A fitted model's guesses (not first-principles results)

Crystal  Functional  Result
Ga4GeO8(001) deposited on Cu2O(110)  ML-r2SCAN+rVV10 with HSE06 band edges  ΔE_v (Ga4GeO8 relative to Cu2O) -2.94 eV
P63/mmc MoTe2(0001) on F-43m BAs(110)  ML-r2SCAN+rVV10 with HSE06 band edges  ΔE_v (MoTe2 relative to BAs) 0.09 eV
P63mc BeO(11-20) on I-42d CdSnAs2(110)  ML-r2SCAN+rVV10 with HSE06 band edges  ΔE_v (BeO relative to CdSnAs2) -3.66 eV
GeF2(011) deposited on hexagonal CdS(10-10)  ML-r2SCAN+rVV10 with HSE06 band edges  ΔE_v (GeF2 relative to CdS) -0.82 eV